Mg3HgO4 in Pmn21, Mg vacancy, in the growth that favours it most / ML-r2SCAN with HSE06 band edges (remark: further charges may be stable) / energy of defect formation with the Fermi level at the gap centre 3.96 eV
SbSe in Cmce, antimony self-interstitial, in the growth that favours it most / ML-r2SCAN with HSE06 band edges (remark: further charges may be stable) / energy of defect formation with the Fermi level at the gap centre 1.57 eV
GeSbAsO6 in P3, fluorine substitutional on oxygen, in the growth that favours it most / ML-r2SCAN with HSE06 band edges (remark: further charges may be stable) / energy of defect formation with the Fermi level at the gap centre 0.61 eV
dimagnesium silicate in Fd-3m, nitrogen substitutional on oxygen, in the growth that favours it most / ML-r2SCAN with HSE06 band edges (remark: further charges may be stable) / energy of defect formation with the Fermi level at the gap centre 3.05 eV
ordered CuGa0.6Al0.4Se1.8S0.2 in C2, selenium monovacancy, in the growth that favours it most / ML-r2SCAN+rVV10 with HSE06 band edges (remark: further charges may be stable) / energy of defect formation with the Fermi level at the gap centre 2.10 eV
Ge3Si13 in P1, Rh on Ge's site / an ML model of the study of a defect (r2SCAN, against HSE06's band edges) (remark: further charges may be stable) / defect formation energy E_f (E_F at midgap, most favorable chemical potentials) 2.45 eV
MnIn2O4 in P4122, iron substitutional on manganese / an ML model of the study of a defect (r2SCAN, against HSE06's band edges) (remark: further charges may be stable) / defect formation energy E_f (E_F at midgap, most favorable chemical potentials) -0.40 eV
Sc11Sb3O24 in P1, hydrogen interstitial defect / an ML model of the study of a defect (r2SCAN, against HSE06's band edges) (remark: further charges may be stable) / defect formation energy E_f (E_F at midgap, most favorable chemical potentials) 0.45 eV